## Bi₂Sn₂S₅ (space group Pnma, no. 62)
ML-r²SCAN+rVV10 results
shear elastic modulus: 16.0 GPa

## C₁₂H₁₀MnN₈ (space group P1̄, no. 2)
ML-r²SCAN+rVV10 results
bulk elastic modulus: 15.5 GPa